| compound | symmetry | theory | estimated E_g [eV] |
|---|---|---|---|
| Li3UV2Se6 | C2/m | ML-HSE | 1.17 |
| Be₃MgCsF₉ | P6̄c2 | ML-HSE | 9.60 |
| Ga₂Pt₃Na | P6/mmm | ML-HSE | 0.00 |
| Li3YP3IO10 | P63mc | ML-HSE | 5.25 |
| AuIr₃La₂Si₄ | P4̄m2 | ML-HSE | 0.00 |
| Be₅AgNOF₁₂ | Cm | ML-HSE06+D3 | 3.47 |
| Pb3GeSe4 | Pmm2 | ML-HSE | 0.72 |
| MgAl2As2Se | Pmn21 | ML-HSE | 2.58 |